# Learned estimates of DFT results for known or invented materials

Calculations on In$_2$WMn (Fm$\bar{3}$m, cubic) with ML-r2SCAN yield a G of 37 GPa. With ML-r2SCAN, we obtain for the (010) V$_6$WFe$_5$ surface (Immm, orthorhombic) an E$_{ads}$ of NH$_3$ (r2SCAN) of -1.1 eV. Calculations on Th$_3$Zr$_2$N$_3$ (Cmmm, orthorhombic) with ML-r2SCAN+rVV10 yield an estimated band gap of 0.0 eV. Calculations on CoAl(110) on ZnO(10−10) (wurtzite structure) with ML-r2SCAN+rVV10 with HSE06 band edges yield a Φ$_{Bn}$ of -0.1 eV. With ML-r2SCAN, we obtain for hafnium aluminum oxynitride glass (Hf$_{0.82}$Al$_{0.18}$O$_{0.839}$N$_{0.714}$) (remark: a learned potential made the glass) a static relative permittivity of 22. With ML-r2SCAN, we obtain for Hg solute in hcp Co at 900 K a free energy of grain boundary segregation of -0.6 eV. With ML-r2SCAN with HSE06 band edges, we obtain for a $\mathrm{Al_{Si}}$ center in ZnSiN$_2$ (Pna2$_1$, orthorhombic) (remark: further charges may be stable) a (0/−) CTL above the VBM of 0.7 eV. Calculations on the (001) surface of HB3O5 (P21) with an ML model of the study of adsorption in HSE06+D4 (starting from r2SCAN's structures) yield a HSE06+D4 adsorption energy of fluorine of 1.6 eV. With ML-r2SCAN, we obtain for Ge and S on each other's sites in Ge4S5 (Cmcm) (charge: 0) a total energy change on exchanging the positions of two nearby atoms of 2.2 eV. With ML-r2SCAN, we obtain for Pb$_4$MgSb$_6$S$_{14}$ (P2$_1$/c, monoclinic) an estimated band gap of 1.7 eV. With ML-r2SCAN+rVV10, we obtain for I4/m Ti5Se4(110) on Pnma IrSi(011) (remark: this method failed a lab check) a separation work of 1.5 J/m2. With ML-r2SCAN, we obtain for Ca$_3$SiN$_3$F (C2/c, monoclinic) an effective hole mass of 3.0 m₀. With ML-r2SCAN+rVV10, we obtain for Si$_{0.77}$Zr$_{0.18}$B$_{0.05}$O$_x$ glass (remark: a learned potential made the glass) a density (d) of 2.7 g/cm^3. Calculations on Ru3Tl on amorphous SiO2 with ML-r2SCAN (remark: a learned potential made the glass) yield an unrelaxed work of adhesion of 0.2 J/m2. With ML-r2SCAN+rVV10, we obtain for aluminum yttrium boron oxynitride glass (Al$_{0.7}$Y$_{0.22}$B$_{0.08}$O$_{1.327}$N$_{0.115}$) (remark: a learned potential made the glass) a tensile modulus of 132 GPa. Calculations on Ag2ZnCoS3 (C2/c) with ML-r2SCAN+rVV10 yield an E$_f$ of -0.4 eV atom⁻¹. With ML-r2SCAN+U, with HSE06's ε∞, we obtain for Ag$_3$Li$_3$Fe$_3$(AsO$_4$)$_4$ (P4$_2$/mmc, tetragonal) a total (electronic + ionic) dielectric constant of 11. With ML-r2SCAN+rVV10 with HSE06 band edges, we obtain for a film of Cd (0001) on YTaO$_4$ ($\bar{1}$11) a Φ$_{Bn}$ of 1.4 eV. Calculations on GdZr6MoO16 (I422) with ML-r2SCAN yield an estimated band gap of 1.1 eV. Calculations on LaCoCr (P2$_1$/c, monoclinic) with ML-r2SCAN yield an estimated band gap of 0.0 eV. With ML-r2SCAN+rVV10, we obtain for Zn2Ga2Co4Ge11 (P-42m) an E$_f$ of 0.0 eV atom⁻¹. Calculations on RbH$_2$PO$_4$ (I$\bar{4}$2d, tetragonal) with ML-r2SCAN yield a high-frequency dielectric constant of 2.2. Calculations on a cubic Rh (100) contact to cubic CdO (100) with ML-r2SCAN+rVV10 with HSE06 band edges (remark: this method failed a lab check) yield a Φ$_{Bn}$ of -0.9 eV. With ML-r2SCAN, we obtain for Co3OsSi4 (R-3m) a resistivity ρ at 300 K of 9 μΩ·cm.